BP (space group F-43m)
functional: ML-r2SCAN, without spin-orbit coupling, over all directions
conduction-band effective mass: 0.33 m_0

ordered GeSe0.5S1.5 (space group No. 8)
functional: ML-r2SCAN+rVV10
conduction-band effective mass: 0.60 m_0

V2InSnI2F6 (space group Immm)
functional: ML-r2SCAN+U
conduction-band effective mass: 0.84 m_0

NaCuSnAs3O8 (space group P-1)
functional: ML-r²SCAN
conduction-band effective mass: 12.0 m_0

CsVTeO6 (space group P-31c)
functional: ML-r²SCAN
conduction-band effective mass: 1.24 m_0

Ac1 Mg2 Mo1 O6 (space group No. 146)
functional: ML-r²SCAN
conduction-band effective mass: 4.9 m_0

F2 K2 O1 Rb2 (space group No. 15)
functional: ML-r2SCAN+rVV10
conduction-band effective mass: 0.48 m_0

Cr5 Nd5 O18 Si1 Sr1 (space group No. 143)
functional: ML-r2SCAN+U
conduction-band effective mass: 2.42 m_0

C2 O6 Sr1 Zn1 (space group No. 148)
functional: ML-r²SCAN
conduction-band effective mass: 0.90 m_0

Na2PSe2S (space group C2/m)
functional: ML-r2SCAN+rVV10
conduction-band effective mass: 0.57 m_0

Ca6Mg6As6Se3S2 (space group P1)
functional: ML-r²SCAN
conduction-band effective mass: 0.40 m_0

Al1 N1 O4 (space group No. 29)
functional: ML-r2SCAN+rVV10
conduction-band effective mass: 8.9 m_0

Ba1 Se6 Sn1 Y2 (space group No. 31)
functional: ML-r²SCAN
conduction-band effective mass: 0.33 m_0

I1 Sb1 Sr4 Te2 (space group No. 139)
functional: ML-r2SCAN+rVV10
conduction-band effective mass: 0.38 m_0

Hf1 K2 Li2 Te4 (space group No. 12)
functional: ML-r²SCAN
conduction-band effective mass: 0.45 m_0

H9 Hg1 N1 S1 Zn14 (space group No. 4)
functional: ML-r2SCAN+rVV10
conduction-band effective mass: 0.40 m_0